Neural-network predictions for known or invented materials (not simulated directly)

Calculations on Ra3ZrSnHgO8 in Cmm2 with ML-r2SCAN (remark: without LO-TO splitting) yield a highest phonon wavenumber at q = 0 (without LO–TO splitting) of 709 cm⁻¹. With ML-r2SCAN, we obtain for ZrMnSr2S5 in Cmc21, no. 36 (remark: without LO-TO splitting) a highest phonon wavenumber at q = 0 (without LO–TO splitting) of 369 cm⁻¹. With ML-r2SCAN, we obtain for GaScCuO4 in R3m, no. 160 (remark: without LO-TO splitting) a highest phonon wavenumber at q = 0 (without LO–TO splitting) of 680 cm⁻¹. With ML-r2SCAN, we obtain for LaAlO3 in Pm-3m (remark: without LO-TO splitting) a highest phonon wavenumber at q = 0 (without LO–TO splitting) of 664 cm⁻¹. Calculations on KBi(NO3)3(OH) in P-1 with ML-r2SCANh (remark: without LO-TO splitting) yield a highest phonon wavenumber at q = 0 (without LO–TO splitting) of 3043 cm⁻¹. Calculations on V4Ta2O9 in P-1, no. 2 with ML-r2SCAN (remark: without LO-TO splitting) yield a highest phonon wavenumber at q = 0 (without LO–TO splitting) of 712 cm⁻¹. Calculations on Mn2Ag3F14 in P-1, no. 2 with ML-r2SCAN (remark: without LO-TO splitting) yield a highest phonon wavenumber at q = 0 (without LO–TO splitting) of 642 cm⁻¹. With ML-r2SCAN, we obtain for PuSrRb2O6 in Fm-3m, no. 225 (remark: without LO-TO splitting) a highest phonon wavenumber at q = 0 (without LO–TO splitting) of 739 cm⁻¹. Calculations on K6CdF8 in R-3 with ML-r2SCAN (remark: without LO-TO splitting) yield a highest phonon wavenumber at q = 0 (without LO–TO splitting) of 345 cm⁻¹. Calculations on ZnSiAsP in Cc with ML-r2SCAN (remark: without LO-TO splitting) yield a highest phonon wavenumber at q = 0 (without LO–TO splitting) of 471 cm⁻¹. With ML-r2SCAN, we obtain for CaZrTi2O7 in C2/c (remark: without LO-TO splitting) a highest phonon wavenumber at q = 0 (without LO–TO splitting) of 856 cm⁻¹. Calculations on GaCrSeO6 in P42nm with ML-r2SCAN+U (remark: without LO-TO splitting) yield a highest phonon wavenumber at q = 0 (without LO–TO splitting) of 797 cm⁻¹. With ML-r2SCAN, we obtain for Nowotny–Juza ZnLiN (remark: without LO-TO splitting) a highest phonon wavenumber at q = 0 (without LO–TO splitting) of 497 cm⁻¹. With ML-r2SCAN+U, we obtain for Ca10Cr3NiW6O40 in C2 (remark: without LO-TO splitting) a highest phonon wavenumber at q = 0 (without LO–TO splitting) of 987 cm⁻¹. With ML-r2SCAN, we obtain for MoCuO4 in P-1, no. 2 (remark: without LO-TO splitting) a highest phonon wavenumber at q = 0 (without LO–TO splitting) of 916 cm⁻¹. Calculations on CrMnYSr3O8 in Amm2, no. 38 with ML-r2SCAN+U (remark: without LO-TO splitting) yield a highest phonon wavenumber at q = 0 (without LO–TO splitting) of 732 cm⁻¹. Calculations on NbScNi2O6 in P4/nmm, no. 129 with ML-r2SCAN (remark: without LO-TO splitting) yield a highest phonon wavenumber at q = 0 (without LO–TO splitting) of 783 cm⁻¹. With ML-r2SCAN, we obtain for Y2HfO5 in C2/c (remark: without LO-TO splitting) a highest phonon wavenumber at q = 0 (without LO–TO splitting) of 743 cm⁻¹. With ML-r2SCAN, we obtain for Ba2SrC3O9 in P31c, no. 159 (remark: without LO-TO splitting) a highest phonon wavenumber at q = 0 (without LO–TO splitting) of 1490 cm⁻¹. Calculations on Ca5(PS4)3Br in P63/m with ML-r2SCAN (remark: without LO-TO splitting) yield a highest phonon wavenumber at q = 0 (without LO–TO splitting) of 590 cm⁻¹. Calculations on Cr4AuLiO8 in F-43m, no. 216 with ML-r2SCAN (remark: without LO-TO splitting) yield a highest phonon wavenumber at q = 0 (without LO–TO splitting) of 680 cm⁻¹. With ML-r2SCAN+rVV10, we obtain for NaBi3Se5 in C2/m (remark: without LO-TO splitting) a highest phonon wavenumber at q = 0 (without LO–TO splitting) of 206 cm⁻¹. Calculations on RuSnVO6 in P42nm, no. 102 with ML-PBEsol+U (remark: without LO-TO splitting) yield a highest phonon wavenumber at q = 0 (without LO–TO splitting) of 764 cm⁻¹.